Neural-network predictions for known or invented materials.

- ZnAl2Te4 (100) grown on BaSnO3 (100), coincidence cell 3: ML-r²SCAN+rVV10 interface dipole potential step ΔV -0.66 eV
- Pmc21 AlGaN2(100) [wurtzite (11-20)] on Fm-3m Na2Te(111): ML-r²SCAN+rVV10 interface dipole potential step ΔV 1.81 eV
- Li3Sb (110) grown on TiO2 (100) (P4_2/mnm): ML-r²SCAN+rVV10 interface dipole potential step ΔV -1.08 eV
- SiS2 (010) grown on cubic ZnS (110): ML-r²SCAN+rVV10 interface dipole potential step ΔV -0.20 eV
- ZrSi2 (021) grown on hexagonal Si3N4 (10-10): ML-r²SCAN+rVV10 interface dipole potential step ΔV -0.26 eV
- CaNb2O4 (010) grown on SrF2 (110): ML-r²SCAN+rVV10 interface dipole potential step ΔV 1.08 eV
- SmRh (110) grown on NdPdBi (110): ML-r²SCAN+rVV10 interface dipole potential step ΔV -0.10 eV
- ZrS2 (0001) grown on Ag2BaSnS4 (100): ML-r²SCAN+rVV10 interface dipole potential step ΔV 0.29 eV
- BaO2 (001) grown on SrCu2O2 (100): ML-r²SCAN+rVV10 interface dipole potential step ΔV -0.25 eV
- P63mc CdSe(11-20) on I41/amd Mg2NF(001): ML-r²SCAN+rVV10 interface dipole potential step ΔV 1.48 eV
- CdSnAs2 (110) grown on hexagonal CdSe (10-10): ML-r²SCAN+rVV10 interface dipole potential step ΔV -0.30 eV
- Pnma Pd3B(110) on R-3m RbHoO2(10-14): ML-r²SCAN+rVV10 interface dipole potential step ΔV 2.63 eV
- GaSb (110) grown on monoclinic HfZrO4 (10-2) [ferroelectric hafnia (210)], coincidence cell 2: ML-r²SCAN+rVV10 interface dipole potential step ΔV 0.65 eV
- R-3 CaSnO3(10-14) on P41212 SiO2(001): ML-r²SCAN+rVV10 interface dipole potential step ΔV -2.57 eV
- V2AlC (0001) grown on PdP2O6 (010): ML-r²SCAN+rVV10 interface dipole potential step ΔV -3.05 eV
- BiAlO3 (11-20) grown on ZrS3 (001): ML-r²SCAN+rVV10 interface dipole potential step ΔV 0.45 eV
- KF (100) grown on TiNiSn (110): ML-r²SCAN+rVV10 interface dipole potential step ΔV -3.23 eV
- TaO2 (100) grown on In2O3 (100): ML-r²SCAN+rVV10 interface dipole potential step ΔV 0.19 eV
- Na (110) grown on Cs2ZrCl6 (111): ML-r²SCAN+rVV10 interface dipole potential step ΔV -0.20 eV
- δ-NbN (100) grown on MgO (100): ML-r²SCAN+rVV10 interface dipole potential step ΔV 0.97 eV
- Al (110) grown on SrGeO3 (10-1), coincidence cell 2: ML-r²SCAN+rVV10 interface dipole potential step ΔV 0.81 eV
- TmNiSb (110) grown on SrGeTeO6 (0001): ML-r²SCAN+rVV10 interface dipole potential step ΔV 2.61 eV
- P-3m1 PtS2(0001) on R-3m CuInO2(01-12), fit 2: ML-r²SCAN+rVV10 interface dipole potential step ΔV 0.48 eV
- Ga2Te5 (100) grown on AlGaN2 (100) [wurtzite (11-20)]: ML-r²SCAN+rVV10 interface dipole potential step ΔV -0.03 eV